Surrogate-model predictions

Pm-3m SrMg(110) on R-3m KNdS2(0001); ML-estimated r²SCAN+rVV10 (remark: this method failed a lab check: work of separation); work of separation: 0.22 J/m²
Na(110) on LiTaO3(11−20) (lithium niobate structure); ML-estimated r²SCAN+rVV10 (remark: this method failed a lab check: a work of adhesion's change between two substrates); work of separation: 0.99 J/m²
P63/mmc CaIn2P2(0001) on F-43m AlP(111)A; ML-estimated r²SCAN+rVV10; work of separation: 1.32 J/m²
Pd7Se4(100)/ferroelectric orthorhombic ZrO2(100) interface; ML-estimated r²SCAN+rVV10 (remark: this method failed a lab check: work of separation); work of separation: 1.1 J/m²
NaBr(110)/rhombohedral Al2O3(0001) interface; ML-estimated r²SCAN+rVV10; work of separation: 1.01 J/m²
Sm(0001)/Ru4Si3(001) interface; ML-estimated r²SCAN+rVV10; work of separation: 3.79 J/m²
Dy(0001)/BaSiO3(001) interface; ML-estimated r²SCAN+rVV10 (remark: this method failed a lab check: work of separation); work of separation: 1.14 J/m²
Mo3Ga(110)/cubic CuI(110) interface; ML-estimated r²SCAN+rVV10 (remark: this method failed a lab check: work of separation); work of separation: 1.96 J/m²